README: all listed values are machine-learned estimates of what the stated method would give and should not be cited as calculations or measurements. Some random noise has been added.

With ML-r2SCAN+rVV10, the relaxed adhesion energy (work per area to split the interface, minimized over which surface keeps the impurity) for Cu (001) deposited over 11.4 atoms/nm² of phosphorus on Ti-terminated aluminium diboride-type TiB2 (0001) (remark: this method has passed no lab check, and failed one on pairs that react) is 2.2 J m⁻².
Q: What is the ML-HSE06 complex binding energy (> 0 is attractive) for neutral pair from neutral constituents for Ag on Si's site next to interstitial Ni in 3C-SiC (F-43m)? A: about 2.2 eV.
At the ML-r2SCAN+rVV10 level, the work of separation (relaxed, with the impurity staying on whichever surface gives the lower energy) for Co (0001) on N-terminated δ-MoN-type MoN (11-20) with 4.5 boron atoms per square nanometre between them (remark: this method has passed no lab check, and failed one on pairs that react) is 2.71 J m⁻².
Going by ML-HSE06, the interstitial trapping energy (energy before capture minus energy after, neutral charge states throughout) for one tantalum atom in an interstitial position held at the vacancy-dopant cluster In2V in germanium (Ge) should be 1.9 eV.
As for a Cl_O-Tiᵢ pair in cassiterite (tin dioxide), the binding energy (positive if they attract) (between neutral defects) with ML-HSE06 comes out at -0.91 eV.
The ML-HSE06 data give the association energy (neutral defects, positive if bound) for the Cd-Sc pair (Cd$_{Si}$–Sc$_{Si}$) in elemental silicon-I as about 1.67 eV.
The value we adopt for the ML-HSE06 pair binding energy for neutral defects (positive if bound) of Al on Ga's site next to Hf on Ga's site in zinc-blende GaSb (F-43m) is about 0.6 eV.
For the work of separation of the CuAu (101)/molybdenum disilicide-type WSi2 (101) boundary decorated with aluminum at 10.2 atoms per nm² (remark: this method has passed no lab check, and failed one on pairs that react), ML-r2SCAN+rVV10 yields 3.1 J m⁻².
The ML-r2SCAN number for the segregation energy of the gold interstitial at the interface of NiSi2 on Si (110) (remark: an idealized interface) is about -1.65 eV.
We consider one zinc atom in an interstitial position at the NiSi2/Ge (100) interface (remark: an idealized interface), for which the ML-r2SCAN solute segregation energy (energy with the dopant at its preferred interface site less that with it in the semiconductor) is -2.77 eV.
When Cu (111) bonded to Ti-terminated aluminium diboride-type TiB2 (0001) with a sheet density of 8.4e14 nitrogen atoms per cm² in between (remark: this method has passed no lab check, and failed one on pairs that react) is treated with ML-r2SCAN+rVV10, the work of separation is 2.64 J m⁻².
Based on ML-r2SCAN, the relaxed film-substrate work of separation for the Pb (001)/TaN (110) (rock salt type) interface with 1.0e15 boron atoms per square centimetre (remark: not checked against measurements) is estimated at 1.0 J m⁻².
Method: ML-r2SCAN+rVV10; property: relaxed separation work (lower of the values for leaving the impurity on the film or on the substrate); structure: Ni (001) on Ga2O3 (010) (β-gallia type) with nitrogen at 6.5 atoms per nm² trapped beneath the film (remark: this method failed a lab check: a work of adhesion's change between two substrates); value: about 1.1 J m⁻².
